Estimated by a model fitted to DFT

estimated r2SCAN run on diamond-cubic silicon, V(Si)-mediated Ta(Si) diffusion, net charge 0 finished: migration barrier = 2.2 eV
ML-predicted HSE06 run on corundum (alumina), defect pair of a Be interstitial and a K-for-Al substitution finished: binding energy (positive if they attract) (Fermi level at the conduction band's bottom) = 0.44 eV